Estimated by a model fitted to DFT

crystal, method, remark, work of separation (WoS) [J m-2]
La(0001) (P6_3/mmc)/Nb2Se3(10-1) (P2_1/m) junction, ML-r²SCAN+rVV10, -, 1.85
Al4C3(0001) (R-3m)/Au2O3(100) (Fdd2) junction, ML-r²SCAN+rVV10, -, 2.26
Fd-3m YNi2(110) on Ia-3 Lu2O3(110), ML-r²SCAN+rVV10, this method failed a lab check: work of separation, 2.07
W(110) (Pm-3n)/TiB(001) (Pnma) junction, ML-r²SCAN+rVV10, -, 5.44
P63/mmc Hf(0001) on C2/m TaSb2(10-1), ML-r²SCAN+rVV10, -, 2.43
TaB2(10-11) (P6/mmm)/CoSi2(110) (Fm-3m) junction, ML-r²SCAN+rVV10, -, 3.2
LiPb(11-20) (R-3m)/KLaS2(10-14) (R-3m) junction, ML-r²SCAN+rVV10, this method failed a lab check: work of separation, 0.48
R-3m BaGeF6(10-10) on P42/nmc ZrO2(001), ML-r²SCAN+rVV10, -, 0.43